| compound | symmetry | system | theory | remark | result |
|---|---|---|---|---|---|
| SrBa3O4 | P-62c | at 300 K | ML-r²SCAN | - | lattice thermal conductivity κ_l in the absence of isotopic disorder 2.4 W/mK |
| Li2BiTaO6 | P2/c | - | ML-r2SCAN+rVV10 | - | valence-band hole effective mass 4 m0 |
| BaPrCuSeS₂ | P1̄ | - | ML-r2SCAN+rVV10 | 4f levels left out | estimated band gap E_g 1.3 eV |
| Cu₁₂Si₄Ge₂O₂₁F₆ | Cmme | vacancy on the Cu sublattice, in the growth environment that most promotes this defect | ML-r2SCAN with HSE06 band edges | further charges may be stable | defect formation energy E^f for a mid-gap Fermi level 1.8 eV |
| bilayer Ti2SbTe2 | - | - | ML-r2SCAN+rVV10 | this method failed a lab check | W_sep 0.38 J m-2 |
| film of bcc Li(100) on hexagonal MoTe₂(0001) | - | - | ML-r2SCAN+rVV10 | this method failed a lab check | ideal work of separation 0.7 J m-2 |
| SrCu9Au4 | I4/mcm | (111) surface | ML-r²SCAN | - | work function φ 4.1 eV |
| I-42d CuAlTe2(110) on Pnma LaRhO3(001) | - | - | ML-r2SCAN+rVV10 with HSE06 band edges | - | valence band offset of CuAlTe₂ with respect to LaRhO₃ 0.9 eV |
| GaFeSe2O | P-1 | - | ML-r²SCAN | - | estimated band gap E_g 0.6 eV |
| interface of SrSnO₃ with SrZrO₃, (001) orientation, at the in-plane lattice constant of LaLuO₃ | - | - | an ML model of a dielectric-dependent hybrid + spin-orbit coupling | this method failed a lab check | conduction band offset of SrZrO₃ with respect to SrSnO₃ 2.1 eV |
| ScMn2Al4 | Immm | - | ML-r²SCAN | - | E_form -0.3 eV per atom |
| interface of Hg₀.₃₁₂₅Zn₀.₆₈₇₅S₀.₃₁₂₅Se₀.₆₈₇₅ with AlAs₁₋ₓPₓ (x = 0.125), (001) orientation, at the in-plane lattice constant of InAs | - | - | ML-HSE06 + spin-orbit coupling | this method failed a lab check | conduction band offset of AlAs₀.₈₇₅P₀.₁₂₅ with respect to Hg₀.₃₁₂₅Zn₀.₆₈₇₅S₀.₃₁₂₅Se₀.₆₈₇₅ 0.6 eV |